crystal	space group	functional	result
Pbcm CaNb2O4(010) on R-3m Ba3V2O8(0001)	-	ML-r2SCAN+rVV10 with HSE06 band edges	ΔE_c (CaNb₂O₄ relative to Ba₃V₂O₈) 1.35 eV
Sr₃SnI₂	C2/m	ML-r2SCAN+rVV10	mass density 4.31 g/cm³